Machine-learning estimates, not calculations

{"compound": "alpha-Al2O3", "space_group": "R-3c", "system": "S on O's site next to Sc on Al's site", "method": "estimated HSE06", "neutral-state association energy [eV]": 0.14}
{"compound": "cuprite Cu2O", "system": "P_Cu-V_O pair", "method": "ML-estimated HSE06", "binding energy of the +1 complex [eV]": 0.21}
{"compound": "zinc-blende BN", "system": "Mg substituting for B next to Nb substituting for B", "method": "surrogate HSE06", "charge-conserving binding energy for Mg_B(-1) + Nb_B(+2) → Mg_B–Nb_B(+1) [eV]": 1.73}
{"compound": "Sc2O3", "space_group": "Ia-3", "system": "Ge migration by the interstitial mechanism, bixbyite, charge +2", "method": "ML-r2SCAN", "hopping barrier for long-range diffusion [eV]": 1.6}
{"compound": "wurtzite GaN", "system": "Na at a site normally held by Ga immediately neighbouring Ca on the Ga sublattice", "method": "ML-predicted HSE06", "remark": "shallow levels aren't counted", "position of the 0/-1 level above the VBM [eV]": 1}
{"compound": "TaN", "space_group": "P-6m2", "system": "N-site Mn with an adjacent N vacancy, WC-type", "method": "ML-r2SCAN", "migration energy [eV]": 4.87}
{"compound": "WS2", "system": "0 state of interstitial Te atoms, bulk 2H", "method": "surrogate HSE06", "diffusion barrier [eV]": 1.04}
{"compound": "β-Si3N4", "system": "P on Si's site next to interstitial Cr", "method": "surrogate HSE06", "E_B (neutral) [eV]": 2.85}
{"compound": "monoclinic ZrO2", "system": "1NN complex of one Cl atom in place of a host O atom with an extra Zr atom between lattice sites", "method": "surrogate HSE06", "energy lowering upon pairing, Cl_O(+1) + Zr_i(+1) → Cl_O–Zr_i(+2) [eV]": 0}
{"compound": "diamond-cubic Ge", "system": "In on Ge's site next to interstitial Ge", "method": "surrogate HSE06", "binding energy for E_F pinned at the valence band's top [eV]": 1.01}
{"compound": "diamond", "system": "B in place of one C atom paired with a vacant C site", "method": "ML-predicted HSE06", "reaction energy gain for B_C(-1) + v_C(+2) → B_C–v_C(+1) [eV]": 3.79}
{"compound": "zinc-blende GaAs", "space_group": "F-43m", "system": "As at a site normally held by Ga in the first coordination shell of substitutional Ca on the Ga site", "method": "ML-predicted HSE06", "binding energy (attraction positive) for As_Ga(+2) + Ca_Ga(-1) → As_Ga–Ca_Ga(+1) [eV]": 0.7}